These calculated values have been blurred a little, so none is exact

monoclinic HfO2, nearest-neighbour configuration of one Ca atom in place of a host Hf atom and the Si_Hf substitutional defect; approximate HSE06 (remark: some electrons of Ca_Hf–Si_Hf(-3) may be the host's own; some electrons of Ca_Hf–Si_Hf(-4) may be the host's own; Ca_Hf–Si_Hf(-4) may not be converged); transition level for -3/-4 relative to the VBM 5.79 eV